Machine-learning estimates, not calculations

crystal & functional & remark & interface separation energy [J m⁻²] \\
\hline
W(111) (Im-3m) on RbYS2(10-11) (R-3m) & ML-estimated r2SCAN+rVV10 & this method failed a lab check: work of separation & 1.02 \\
Pm-3m NbIr3(111) on P63/mmc Sr(0001) & ML-estimated r2SCAN+rVV10 & - & 2.57 \\